Estimates for ideal, clean interfaces

monoclinic Pd₇Se₂(100)/cubic YMg(110) interface by ML-r2SCAN+rVV10 -> work of separation W_sep 3.5 J/m2
P63/mmc Zr(10-10) on P4/mmm TaRu(101) by ML-r2SCAN+rVV10 -> work of separation W_sep 4.1 J/m2
cubic VH₂(110)/β-W(110) interface by ML-r2SCAN+rVV10 -> work of separation W_sep 4.7 J/m2
trigonal MgI₂(011̄1)/cubic NaF(100) interface by ML-r2SCAN+rVV10 -> work of separation W_sep 0.4 J/m2
monoclinic Hf₂Te(001)/MoSi2-type TaNi₂(110) interface by ML-r2SCAN+rVV10 -> work of separation W_sep 2.1 J/m2
Fe(110) in contact with TaN-terminated Ta₂N(112̄1) (ε-Fe2N type) by ML-r2SCAN+rVV10 (remark: this method has passed no lab check, and failed one on pairs that react) -> work of separation W_sep 4.2 J/m2
Pm-3m PdCu3(111) on P63/mmc SrAgP(0001) by ML-r2SCAN+rVV10 (remark: this method failed a lab check: work of separation) -> work of separation W_sep 1.8 J/m2
rhombohedral RbErO₂(0001)/rhombohedral CaPtF₆(011̄2) interface by ML-r2SCAN+rVV10 -> work of separation W_sep 0.9 J/m2
Ta(110) in contact with YTaO₄(1̄11) (M′-fergusonite type) by ML-r2SCAN+rVV10 (remark: this method failed a lab check: a work of adhesion's change between two substrates) -> work of separation W_sep 2 J/m2
hexagonal MnAs(101̄0)/cubic ScSb(100) interface by ML-r2SCAN+rVV10 -> work of separation W_sep 0.9 J/m2
I41/amd TiO2(101) on R3m GeTe(11-20) by ML-r2SCAN+rVV10 -> work of separation W_sep 0.4 J/m2
monoclinic Pt₅Se₄(001)/tetragonal CdZnTe₂(100) [zincblende (110)] interface by ML-r2SCAN+rVV10 (remark: this method failed a lab check: work of separation) -> work of separation W_sep 0.8 J/m2
Ag(001) in contact with OsO₂(101) (rutile type) by ML-r2SCAN+rVV10 (remark: this method has passed no lab check, and failed one on pairs that react) -> work of separation W_sep 1.4 J/m2
monoclinic Ni₃Sn₄(001)/cubic Ba₃SnO(100) interface by ML-r2SCAN+rVV10 -> work of separation W_sep 1.6 J/m2
CsCl-type YbIn(110)/orthorhombic Y₃TaO₇(100) interface by ML-r2SCAN+rVV10 (remark: this method failed a lab check: work of separation) -> work of separation W_sep 1.6 J/m2
hexagonal HfB₂(101̄1)/hexagonal InGaO₃(112̄0) interface by ML-r2SCAN+rVV10 (remark: this method failed a lab check: work of separation) -> work of separation W_sep 2.2 J/m2
CuZn(110) in contact with TiO2-terminated BaTiO₃(001) (cubic perovskite type) by ML-r2SCAN+rVV10 (remark: this method failed a lab check: a work of adhesion's change between two substrates) -> work of separation W_sep 1.1 J/m2
perovskite Ti₃AlC(100)/body-centered tetragonal In(101) interface by ML-r2SCAN+rVV10 -> work of separation W_sep 2.2 J/m2
rock-salt ThSe(100)/rock-salt MgO(100) interface by ML-r2SCAN+rVV10 (remark: this method failed a lab check: work of separation) -> work of separation W_sep 0.4 J/m2
Cmcm ZrTe5(010) on P63/mmc NiAs(10-11) by ML-r2SCAN+rVV10 -> work of separation W_sep 0.7 J/m2
cubic HoTl(110)/orthorhombic ZnSiN₂(100) interface by ML-r2SCAN+rVV10 (remark: this method failed a lab check: work of separation) -> work of separation W_sep 2.4 J/m2
monoclinic ScTaO₄(110)/tetragonal LiOH(001) interface by ML-r2SCAN+rVV10 -> work of separation W_sep 0.5 J/m2
Fm-3m Pt(110) on P63/mmc AuSn(10-11) by ML-r2SCAN+rVV10 -> work of separation W_sep 3.3 J/m2
cubic RuAl(100)/tetragonal CdZnTe₂(001) [zincblende (100)] interface by ML-r2SCAN+rVV10 (remark: this method failed a lab check: work of separation) -> work of separation W_sep 2.8 J/m2
Fm-3m Co2MnAl(110) on Cc Cu2GeSe3(010) by ML-r2SCAN+rVV10 (remark: this method failed a lab check: work of separation) -> work of separation W_sep 2.1 J/m2
MoSi2-type TaNi₂(001)/half-Heusler ZrCoBi(100) interface by ML-r2SCAN+rVV10 (remark: this method failed a lab check: work of separation) -> work of separation W_sep 3.3 J/m2
Rh(001) in contact with NaCl(001) (rock salt type) by ML-r2SCAN+rVV10 (remark: this method failed a lab check: a work of adhesion's change between two substrates) -> work of separation W_sep 0.6 J/m2
hexagonal YGa₂(101̄1)/WC-type MoP(101̄1) interface by ML-r2SCAN+rVV10 -> work of separation W_sep 2.7 J/m2
Pt₃Sn(111) in contact with Li₂CO₃(001) (zabuyelite type) by ML-r2SCAN+rVV10 (remark: this method failed a lab check: a work of adhesion's change between two substrates) -> work of separation W_sep 0.5 J/m2
bcc Cr(110)/spinel ZnCr₂O₄(110) interface by ML-r2SCAN+rVV10 (remark: this method failed a lab check: work of separation) -> work of separation W_sep 2.4 J/m2
cubic ThN(100)/cubic Cu₃TaS₄(100) interface by ML-r2SCAN+rVV10 (remark: this method failed a lab check: work of separation) -> work of separation W_sep 1.6 J/m2
monoclinic Y₂Si₂O₇(110)/cubic Ag₂O(110) interface by ML-r2SCAN+rVV10 -> work of separation W_sep 1.3 J/m2